# Properties predicted by machine learning (not calculations)

| crystal | space group | case | functional | remark | result |
|---|---|---|---|---|---|
| LaInSeO6(11-22) surface | P312 | from the bulk band edges | ML-hybrid DFT (HSE06) | - | IP 8.1 eV |
| Y2Ir3Cu | R-3m | Cu–Y antisite pair, charge: 0 | ML-DFT (r2SCAN) | - | formation energy of a close antisite pair 2.1 eV |
| α-BaCu2Se2 (101)/tetragonal SrMoO4 (112) junction | - | - | ML-r2SCAN+rVV10 | this method failed a lab check | work of separation 0.7 J/m^2 |
| Nb4InC2As | P-6m2 | (0001) surface | ML-DFT (r2SCAN) | - | work function 4.9 eV |
| amorphous Ge9In34Te57 | - | - | ML-r2SCAN+rVV10 | a learned potential made the glass | formation energy per atom (E_form) -0.2 eV atom⁻¹ |
| Y6As5S | C2/m | - | ML-DFT (r2SCAN) | - | plasma energy 3.3 eV |
| BeGeN2 | Pna21 | Pt_Ge, growth conditions most conducive to defect formation | ML-r2SCAN with HSE06 band edges | further charges may be stable | defect formation energy at mid-gap 6.8 eV |
| a-P0.64B0.22Cr0.14 | - | - | ML-DFT (r2SCAN) | a learned potential made the glass | density ρ 3.9 g/cm³ |
| Al0.4375Ga0.5625As/Cd0.1875Mg0.8125S0.125Se0.875 heterojunction grown on GaSb(001) | - | - | ML-HSE06 + SOC | this method failed a lab check | valence band discontinuity ΔEv (positive if higher in Al0.4375Ga0.5625As) 1.6 eV |
| In0.4375Al0.5625As/GaAs0.75Sb0.25 heterojunction grown on GaAs(001) | - | - | ML-HSE06 + SOC | this method failed a lab check | valence band discontinuity ΔEv (positive if higher in In0.4375Al0.5625As) -0.6 eV |
| Zn0.0625Cd0.9375Te/In0.0625Al0.9375Sb heterojunction grown on In0.5Al0.5Sb(001) | - | - | ML-HSE06 + SOC | this method failed a lab check | conduction band discontinuity ΔEc (positive if higher in In0.0625Al0.9375Sb) 0.4 eV |
| Cu2MgGeTe4 | I-42m | Cu and Mg on each other's sites, charge: 0 | ML-DFT (r2SCAN) | - | formation energy of a close antisite pair 0.1 eV |
| Sc2TiSi2(100) surface | P4/mbm | - | ML-DFT (r2SCAN) | - | work function 3.7 eV |
| Ge3SnTe5 | P-3 | - | ML-DFT (r2SCAN) | - | estimated band gap 0.0 eV |
| Hf3Zr3N8 | Pmmn | temperature: 300 | ML-DFT (r2SCAN) | - | κL (avg., isotopically pure, 300 K, r2SCAN-BTE) 8 W/m-K |
| cubic PrB6 (111) contact to cubic LaAlO3 (110) | - | - | ML-r2SCAN+rVV10 with HSE06 band edges | this method failed a lab check; 4f levels left out | n-type SBH 0.7 eV |
| NiZnP2 | P-3m1 | - | ML-DFT (r2SCAN) | - | E_form -0.2 eV atom⁻¹ |
| TaRh3/InGaAs2 (110) interface | - | - | ML-r2SCAN with HSE06 band edges | this method failed a lab check | n-type SBH 0.0 eV |
| K2MgSiO4 | Pca21 | O vacancy (V_O) diffusion, ion charge: -2, path: the easiest | ML-r2SCAN on a learned potential's paths | - | migration barrier 0.6 eV |
| C5H8N4O4 | Cc | - | ML-DFT (r2SCAN) | - | static k value 4.5 |
| RaPdO2(010) surface | P21/c | from the bulk band edges | ML-DFT (r2SCAN) | - | IP 3.2 eV |
| TaMnRh6 | P4/mmm | - | ML-DFT (r2SCAN) | - | elastic shear modulus 134 GPa |
| GeSiS3(100) surface | P21/c | - | ML-RPBE | - | RPBE-calculated adsorption energy E_ads for CO 0.0 eV |
| amorphous Si24Ge17Se46Te13 | - | - | ML-r2SCAN+rVV10 | a learned potential made the glass | Young's modulus E 19 GPa |
| rhombohedral IrF3 (10-14)/rhombohedral RbLuS2 (0001) | - | - | ML-r2SCAN+rVV10 with HSE06 band edges | - | valence band discontinuity ΔEv (positive if higher in IrF3) -0.7 eV |
| Mn4ZnSi2(110) surface | I4/mmm | - | ML-DFT (r2SCAN) | - | work function 4.4 eV |
| Na17Be7Sn7Au5S32 | Cmce | - | ML-r2SCAN+rVV10 | - | κL (avg., isotopically pure, 300 K, r2SCAN-BTE) 0.6 W/m-K |
| B2 LiTl (100) contact to α-Ge3N4 (10-10) | - | - | ML-r2SCAN+rVV10 with HSE06 band edges | this method failed a lab check | n-type SBH 1.5 eV |
| Sr3Fe8Rh | R3m | (01-18) surface | ML-DFT (r2SCAN) | - | specific surface energy 1.0 J/m^2 |
| amorphous Sc55Al45 oxide | - | - | ML-r2SCAN+rVV10 | a learned potential made the glass | formation energy per atom (E_form) -3.5 eV atom⁻¹ |
| LiMnTe2(116) surface | I-42d | - | ML-RPBE | - | RPBE adsorption energy of O 1.0 eV |
| In0.6875Al0.125Ga0.1875As0.5Sb0.5/In0.375Ga0.625As0.8125Sb0.1875 heterojunction grown on In0.375Ga0.625As(001) | - | - | ML-HSE06 + SOC | this method failed a lab check | conduction band discontinuity ΔEc (positive if higher in In0.375Ga0.625As0.8125Sb0.1875) -0.3 eV |